Estimates, from a fitted model

# ML-estimated in-plane lattice constant [ångströms]
Ba0.2H4CON1.8 [P-42_1m]: 7.3
CsEuAs (cesium europium arsenide) [P4/nmm]: 5.09
Ag3GaC (silver gallium carbide) [Pm-3m]: 4.23
Ni4Ta2O9 [P-3c1]: 5.04
Re0.99B2W0.01 [P6_3/mmc]: 2.90
Pt3Sn4Zr3 [I-43d]: 8.4
Gd3BCl3 [I4_132]: 10.2
Fe1.7658Al0.1962P0.0228O3 [R-3c]: 5.71
CeSn2Au2 intermetallic [I4/mmm]: 4.55
ZnMgSnPt intermetallic [F-43m]: 6.6
GdPtSn [P63mc]: 6.4
Yb6Ti4In43 intermetallic [P6_3/mcm]: 10.1
Li2SrMo2O8 (lithium strontium molybdenum oxide) [R-3m]: 6.7
ScNi2B2 (scandium nickel boride) [I4/mmm]: 5.01
CePdSi2 (cerium palladium silicide) [P4/nmm]: 4.35
GdMn4Ge8 (gadolinium manganese germanide) [I4/mmm]: 5.87
BaNi2Ge (barium nickel germanide) [Fm-3m]: 4.46
ErSiPd3 [Pm-3m]: 5.33
Ca0.95Zn0.05Co1.235Ni0.665As2 [I4/mmm]: 3.99
Rb3P (rubidium phosphide) [P6_3/mmc]: 6.09
CaIF [P4/nmm]: 4.02
Ti0.48Ta0.52 intermetallic [P6/mmm]: 4.00
Hf2InSb3 (hafnium indium antimonide) [P-4m2]: 4.00
FPd [F-43m]: 4.26